# Properties predicted by machine learning for real and hypothetical materials (not calculations)

Formula, Symmetry, Functional, Rms Fermi velocity [×10⁵ m/s]
TiPt9In2, P4/mmm, ML-r²SCAN, 3.45
Ta4AlGeC2, P-6m2, ML-r²SCAN, 5.88
Ca8AuGe2, C2/m, ML-r²SCAN, 2.90
PtV7Mo4, P-1, ML-r²SCAN, 3.62
Sc2AlCu3SiAg4, I4_1/a, ML-r²SCAN, 5.19
InCuSe, P3m1, ML-r²SCAN+rVV10, 6.40
L21 SmAg2In, -, ML-r²SCAN, 7.40
Rh2InPd, P2_1/c, ML-r²SCAN, 3.35
ZrNbGaSbPd10, P4mm, ML-r²SCAN, 3.79
Na5TaSn2, P-4m2, ML-r²SCAN, 2.87
CsEuF3, Pm-3m, ML-r²SCAN, 1.51
SrZnGaGe2, I-4m2, ML-r²SCAN, 8.8
Zr3NbIn2, P4/mmm, ML-r²SCAN, 3.81
Zr3CoNiCuAl3, P-6, ML-r²SCAN, 3.50
La2PdCuAl4, Amm2, ML-r²SCAN, 4.28
LaMgCo2, Pmma, ML-r²SCAN, 3.18